Neither calculated nor measured, every value below is a machine-learned model's estimate of what the named method would find. Some random noise has been added.

The short answer is that the ML-predicted HSE06 binding energy (neutral pair relative to its separate neutral parts, positive if bound) for Si (Fd-3m) with an extra Ta atom between lattice sites sitting right next to the Zn_i defect is 0.9 eV.
Modelling the W interstitial next to one N atom in an interstitial position in Ga2O3 (C2/m) (remark: all defects neutral) with ML-predicted HSE06, one finds that the pair binding energy is 5.5 eV.
The pair dissociation energy (energy needed to split the neutral pair into isolated neutral defects) that ML-predicted HSE06 assigns to C substituting for Ge paired with Ag substituting for Ge at nearest-neighbour distance in SiGe (F-43m) is 0.0 eV.
If ML-predicted r2SCAN is used for the S_Si substitutional defect at the interface of CuS2 on Si(110) (remark: an idealized interface), the resulting best-site segregation energy is -0.9 eV.
Our ML-predicted HSE06 estimate of the defect-pair binding energy (all species neutral, positive for attraction) for an interstitial Nb atom with one S atom in place of a host O atom as its nearest neighbour in TiO2 (I41/amd) is 0.91 eV.
With ML-predicted r2SCAN, the segregation energy (best interface site versus semiconductor bulk, negative values favour pile-up) for the VIr/Si(111) heterointerface hosting interstitial Ni (remark: an idealized interface) is -1.5 eV.
Going by ML-predicted HSE06, the neutral-state binding energy for substitutional Ga on the Sn site and Hf at an interstitial site in adjacent positions in the litharge-type SnO lattice should be 1.6 eV.
The ML-predicted HSE06 prediction for the pairing energy (isolated neutral defects minus neutral pair, positive if bound) of quartz-type GeO2 with the Nb interstitial sitting right next to the Sc-on-Ge substitution is 4.94 eV.
This section concerns the W(110)/CrB-type NbB(010) interface with B at a dose of 1.1e15 cm^-2 (remark: this method has passed no lab check, and failed one on pairs that react), whose work of separation after relaxation in ML-predicted r2SCAN+rVV10 is 6.0 J/m².
For the first-neighbour pair formed by one Sb atom in place of a host O atom and a single Ba atom replacing Sc in Sc2O3 (remark: all defects neutral), the binding energy at the ML-predicted HSE06 level of theory is 1.7 eV.
Within the ML-predicted r2SCAN+rVV10 approximation, the relaxed adhesion energy (work per area to split the interface, minimized over which surface keeps the impurity) for a layer of Cu(111) on a substrate of NiGe(011) (MnP structure) with N at a dose of 1.4e15 cm^-2 sandwiched between them (remark: this method has passed no lab check, and failed one on pairs that react) takes the value 0.54 J/m2.
Property: segregation energy (energy change on moving the dopant from inside the semiconductor to its most stable interface site); system: CaGe2 (CaSi2 type) on Si(111) with Pt at an interstitial site at the interface (remark: an idealized interface); ML-predicted r2SCAN value: -0.9 eV.
Checked the ML-predicted HSE06 binding energy (separated minus paired, all defects neutral) for the 1NN complex of F on a host lattice site with Br on a host lattice site in Si (Fd-3m) and got 2.99 eV.
The ML-predicted r2SCAN functional places the impurity-modified work of separation for the In(101)/Sr-ended SrMoO3(001) (cubic perovskite structure) junction incorporating an amount of O equivalent to 1.12 ML (remark: not checked against measurements) at 1.5 J/m².
Evaluating the neutral-pair binding energy for the Ru-on-Si substitution paired with the Ru-on-Si substitution at nearest-neighbour distance in SiGe, ordered as zinc blende (the real alloy is random) with ML-predicted HSE06 gives 0.2 eV.
